Learned estimates of DFT results for real and hypothetical materials (not calculations).

ML-r2SCAN with HSE06 band edges gives Cl at the O position (Cl<sub>O</sub>) in V<sub>2</sub>Ca<sub>2</sub>O<sub>7</sub> (C2/m) (remark: further charges may be stable) a (0/1+) defect level above the top of the valence band of 3.22 eV.

ML-HSE gives C<sub>24</sub>H<sub>10</sub>F<sub>10</sub>Zn (P-1) a predicted band-gap energy of 3.76 eV.

ML-r2SCAN+rVV10 with HSE06 band edges gives the NiTe<sub>2</sub>–1L-GaSe interface (remark: this method failed a lab check) a Φ<sub>Bn</sub> of 1.18 eV.

ML-r2SCAN+rVV10 gives the WCu<sub>2</sub>Te<sub>4</sub> bilayer (remark: this method failed a lab check) an interlayer separation energy of 0.338 J/m².

ML-r²SCAN gives RuCa on amorphous ZrO2 (remark: a learned potential made the glass; this method failed a lab check) an effective work function of 3.57 eV.

ML-r2SCAN+rVV10 gives the (11-20) ordered Hg<sub>0.5</sub>Zn<sub>0.5</sub>S surface (R3m) a valence band maximum below the vacuum level of 5.96 eV.

ML-r2SCAN+rVV10 predicts that EuRbTe<sub>2</sub> (P6<sub>3</sub>/mmc) has an intraband plasma frequency of 1.41 eV.

ML-r2SCAN+rVV10 gives ordered TlI<sub>0.4</sub>Cl<sub>0.6</sub> (C2/m) a predicted band-gap energy of 2.40 eV.

ML-r²SCAN gives Au<sub>6</sub>YCa (C2/m) a formation energy per atom of -0.64 eV per atom.

ML-r2SCAN+rVV10 predicts that OsK<sub>2</sub>COBr<sub>5</sub> (Pnma) has an effective hole mass of 3.8 m_e.

an ML model of the study of adsorption in HSE06+D4 (starting from r2SCAN's structures) gives the (0 0 1) Ir<sub>2</sub>TaSc surface (P4/mmm) a ΔE<sub>ads</sub>(CO) at the HSE06-D4 level of -2.37 eV.

ML-r²SCAN predicts that the Al<sub>2</sub>O<sub>3</sub>–crystalline Mo<sub>3</sub>NbN<sub>4</sub> interface (remark: a learned potential made the glass) has a rigid work of separation of 1.53 J/m².

ML-HSE06 with spin–orbit coupling predicts that the Si<sub>1−x</sub>Ge<sub>x</sub> (x = 0.4375)/Al<sub>x</sub>Ga<sub>1−x</sub>As (x = 0.25) heterojunction (substrate: AlP(001)) (remark: this method failed a lab check) has a valence band offset E<sub>v</sub>(Si<sub>0.5625</sub>Ge<sub>0.4375</sub>) − E<sub>v</sub>(Al<sub>0.25</sub>Ga<sub>0.75</sub>As) of 0.16 eV.

ML-r²SCAN gives Fe2ZnPt (Pmm2) a bulk modulus K of 173 GPa.

ML-r²SCAN gives Ca<sub>2</sub>Cs<sub>3</sub>I<sub>2</sub>Br<sub>5</sub> (P2<sub>1</sub>/m) an electronic dielectric constant of 2.88.

ML-r²SCAN predicts that the SiO<sub>2</sub>–Zr<sub>3</sub>Nb interface (remark: a learned potential made the glass) has a rigid work of separation of 3.11 J/m².

ML-r2SCAN on a learned potential's paths gives O vacancy migration in Cr<sub>2</sub>Ca<sub>3</sub>O<sub>7</sub> (I4/mmm) (ion charge: -2, path: the easiest) an E<sub>mig</sub> of 0.69 eV.

ML-r2SCAN+rVV10 gives amorphous aluminum hafnium oxynitride (Al<sub>0.87</sub>Hf<sub>0.13</sub>O<sub>1.197</sub>N<sub>0.245</sub>) (remark: a learned potential made the glass) a mass density ρ<sub>m</sub> of 4.27 g/cm³.

ML-r2SCAN with HSE06 band edges gives a Zr<sub>3</sub>In contact on GaN (0001) (remark: this method failed a lab check) a Φ<sub>Bn</sub> of 0.91 eV.

ML-r2SCAN+rVV10 predicts that the (1 1 -1) Tl<sub>3</sub>Y<sub>4</sub>Cs<sub>6</sub>Br<sub>14</sub>Cl<sub>7</sub> surface (P2/c) has a valence band maximum below the vacuum level of 6.20 eV.

ML-r2SCAN+rVV10 with HSE06 band edges predicts that an Ir (001) coating on La-terminated La<sub>2</sub>SiO<sub>5</sub> (010) has a Φ<sub>Bn</sub> of 3.08 eV.

ML-HSE06 with spin–orbit coupling gives the In<sub>0.75</sub>Ga<sub>0.25</sub>As<sub>0.9375</sub>P<sub>0.0625</sub>/In<sub>0.3125</sub>Al<sub>0.6875</sub>As<sub>0.5625</sub>Sb<sub>0.4375</sub> heterojunction (substrate: InP(110)) (remark: this method failed a lab check) a conduction band offset E<sub>c</sub>(In<sub>0.3125</sub>Al<sub>0.6875</sub>As<sub>0.5625</sub>Sb<sub>0.4375</sub>) − E<sub>c</sub>(In<sub>0.75</sub>Ga<sub>0.25</sub>As<sub>0.9375</sub>P<sub>0.0625</sub>) of 0.93 eV.

ML-r2SCAN+rVV10 gives Cs<sub>5</sub>S<sub>2</sub> (Cmcm) a modulus of elasticity in shear of 4.48 GPa.

ML-r2SCAN with HSE06 band edges predicts that Li on Be's site in Zn3BeSe4 (I-42m) (in the growth that favours it most) (remark: further charges may be stable) has a midgap formation energy of -0.19 eV.